Sc6WO12 [R-3, rhombohedral], Ir_{Sc}
functional: ML-HSE06 hybrid DFT
remark: further charges may be stable
(0/+) CTL above the VBM: 2.06 eV

RuCo2Si3 [Pnma]
functional: ML-r2SCAN meta-GGA
G: 121 GPa

lithium cyanamide (Li2CN2) [I4/mmm, tetragonal], Pr_{Li}, at the allowed chemical potentials that minimize its formation energy
functional: ML-r2SCAN with HSE06 band edges
remark: further charges may be stable
E_form (EF at midgap): 3.72 eV

LaHfTa3O11 [C2]
functional: ML-r2SCAN meta-GGA
mh: 2.90 m0

amorphous La73Al22Zr5 oxide
functional: ML-r2SCAN+rVV10
remark: a learned potential made the glass
energy of formation from the elements: -3.62 eV per atom

TiTe2–monolayer PdSe2 interface
functional: ML-r2SCAN+rVV10 with HSE06 band edges
remark: this method failed a lab check
n-type barrier height: 1.28 eV

Gd3RuO7 [P2_12_12_1, orthorhombic]
functional: ML-r2SCAN+U
K0: 140 GPa

amorphous Si33.2Ca3.9B3.5Zr2.6O9.1N47.7
functional: ML-r2SCAN+rVV10
remark: a learned potential made the glass
E: 190 GPa

LaMo [Pm-3m, cubic], (110) facet
functional: ML-r2SCAN+rVV10
surface formation energy: 0.79 J m-2

In2Ga4Ge3P5Au4 [Pc, monoclinic]
functional: ML-r2SCAN meta-GGA
predicted E_gap: 0.00 eV

LuSbO4 [P2/c, monoclinic]
functional: ML-r2SCAN meta-GGA
remark: without LO-TO splitting
highest Γ-point phonon frequency: 757 cm^-1

Pd5B2 on top of diamond (111)
functional: ML-r2SCAN with HSE06 band edges
remark: this method failed a lab check
n-type barrier height: 4.26 eV